A fitted model's guesses (not calculations):

When YInO3/SrZr0.75Hf0.25O3 on Y0.5Bi0.5Sc0.75Lu0.25O3(001) is calculated with an ML model of a dielectric-dependent hybrid+SOC (remark: this method failed a lab check), the VBM of the first layer relative to the second layer is 0.73 eV.
We ran ML-r2SCAN meta-GGA on keutschite (AgAsCu2S4) and found that its effective mass (holes) is 0.74 m_0.
We ran ML-r2SCAN meta-GGA on TaB on InGaAs2(001) and found that its energy per unit interface area is 1.89 J m-2.
We ran ML-r2SCAN+rVV10 with HSE06 band edges on orthorhombic BeSiN2(120)/rhombohedral Al2O3(0001) and found that its VBM of the film relative to the substrate is 1.48 eV.
When BaHI3 (space group P-3, no. 147) is calculated with ML-r2SCAN+rVV10, the effective mass (holes) is 1.53 m_0.
When Zr3Si2 on GaN(10-10) is calculated with ML-r2SCAN with HSE06 band edges (remark: this method failed a lab check), the n-type Schottky barrier is 0.77 eV.
We ran ML-r2SCAN meta-GGA on a neutral Cu vacancy in La2CuSe (space group Cmcm) (Cu-rich) and found that its defect formation enthalpy ΔH_f is 0.67 eV.
When a film of YGa6 on Ga2AsP(001) is calculated with ML-r2SCAN meta-GGA, the energy per unit interface area is 0.17 J m-2.
We ran ML-r2SCAN meta-GGA on CLa4SbSn (space group Cmcm, no. 63) and found that its plasma energy is 2.02 eV.
When the (11-20) surface of Y3Pd8Ag (space group R3m) is calculated with ML-r2SCAN meta-GGA, the surface energy per unit area is 1.49 J m-2.
When amorphous Ni53B28Ga19 is calculated with ML-r2SCAN meta-GGA (remark: a learned potential made the glass), the ρ is 7.80 g cm⁻³.
We ran ML-r2SCAN meta-GGA on largely disordered La3Mg on amorphous Al2O3 (remark: a learned potential made the glass) and found that its W_sep (unrelaxed) is 3.46 J m-2.
When a β-Ga2O3/β-(AlxIn1−x)2O3 (x = 0.75) heterostructure grown on β-Al1.25In0.5Ga0.25O3(001) is calculated with an ML model of a dielectric-dependent hybrid+SOC (remark: this method failed a lab check), the CBM of the second layer relative to the first layer is 0.81 eV.
We ran ML-r2SCAN meta-GGA on Br8Co2GeY (space group P2/c, no. 13) and found that its ε_inf is 4.09.
We ran ML-r2SCAN+rVV10 on AsLuSe3 (space group P-31m, no. 162) and found that its effective mass (holes) is 0.71 m_0.
When a SrTiO3/LaScxLu1−xO3 (x = 0.5) heterostructure grown on Ba0.5Pb0.5Sn0.5Ti0.5O3(001) is calculated with an ML model of a dielectric-dependent hybrid+SOC (remark: this method failed a lab check), the VBM of the first layer relative to the second layer is 0.05 eV.